Estimates, from a fitted model

For each compound: ML-estimated refraction index; ML-estimated hardness [GPa]; ML-estimated band gap [eV]; ML-estimated electronic dielectric constant
CsLi₀.₂₄Mo₁.₇₆O₆ (cesium lithium molybdenum oxide): 1.91 2.66 3.32 3.48
NiAg₂H₄N₂Cl₄: 1.86 1.12 2.65 3.51
K₀.₆Rb₁.₄Se (potassium rubidium selenide): 1.84 0.383 2.49 3.14
KRbC₂N₂: 1.42 0.82 6.25 2.11
PReH₄O₄ (I4₁/a): 1.68 2.46 5.07 2.91
Sr₃ZrRuO₇ (strontium zirconium ruthenium oxide): 2.18 9.5 1.20 4.68
Al₆N₅ (aluminum nitride) (C2/m): 2.21 17.1 4.28 4.90
Al₀.₅₈Ga₀.₄₂N (aluminum gallium nitride) (P6₃mc): 2.19 16.7 4.70 4.51
ZnYb₂PdO₅ (zinc ytterbium palladium oxide): 2.26 8.5 2.70 4.92
Ag₁.₈Na₀.₂CaV₄O₁₂ (P4/nbm): 2.14 4.61 2.03 4.30
K2ZrI6O18 (R-3): 1.95 2.47 4.07 3.85
LiAgC₂N₂ (R3̄): 1.65 1.44 4.21 2.92
K₃Rb₁.₅Li₁.₅Al₂F₁₂: 1.38 2.18 10.47 1.90
RbGaI₄ (rubidium gallium iodide) (Pnma): 1.95 0.61 2.92 3.69
K₀.₇Na₀.₃FC₂N₂: 1.48 1.33 5.01 2.22
ScCo3AsO7: 1.97 6.9 2.85 3.78
K₂Mn₂W₃O₁₂ (potassium manganese tungsten oxide): 1.84 3.86 2.94 3.42
F₂ (P6₃/mmc): 1.41 0.53 6.33 2.26
Sr₂MgP₂(H₂O₅)₂: 1.64 3.93 7.45 2.74
NaFeHTaO5: 2.06 5.8 2.19 4.15
FeScO(PO₄) (P2₁/c): 1.80 6.5 3.22 3.17
Ba₃Zr₃In₂Cl₄O₂₂: 1.75 2.71 4.84 3.13
Na₂CoBr₄H₄O₂: 1.71 1.20 3.44 2.92
K₃TeF₅: 1.47 1.25 3.46 2.19